## LaCoO<sub>3</sub> (lanthanum cobaltite) in Pnma, oxygen vacancy hopping, ion charge: -2, path: the easiest
ML-r²SCAN on a learned potential's paths results
diffusion energy barrier: 0.75 eV

## U<sub>2</sub>Zr<sub>2</sub>NaC<sub>8</sub> in R3m, carbon vacancy hopping, path: the easiest
ML-r²SCAN on a learned potential's paths results
diffusion energy barrier: 1.47 eV

## GaMo<sub>5</sub> in Cmmm, molybdenum vacancy hopping, path: the easiest
ML-r²SCAN on a learned potential's paths results
diffusion energy barrier: 1.43 eV

## Al<sub>2</sub>Ga<sub>3</sub>P<sub>3</sub>S<sub>3</sub> in Pmm2, phosphorus vacancy hopping, ion charge: 2, path: the easiest
ML-HSE06 on a learned potential's paths results
diffusion energy barrier: 1.62 eV

## Sr5(PO4)3F in P63/m, F migration by the vacancy mechanism, charge: -1, path: the easiest
ML-r²SCAN on a learned potential's paths results
diffusion energy barrier: 0.48 eV

## P<sub>2</sub>O<sub>5</sub> (phosphorus pentoxide) in C2/c, oxygen vacancy hopping, ion charge: -2, path: the easiest
ML-r²SCAN on a learned potential's paths results
diffusion energy barrier: 1.28 eV

## W3C2 in Amm2, W migration by the vacancy mechanism, path: the easiest
ML-r²SCAN on a learned potential's paths results
diffusion energy barrier: 3.38 eV

## La3Si2O8F in C2/c, F migration by the interstitial mechanism, charge: -1, path: the easiest
ML-r²SCAN on a learned potential's paths results
diffusion energy barrier: 0.35 eV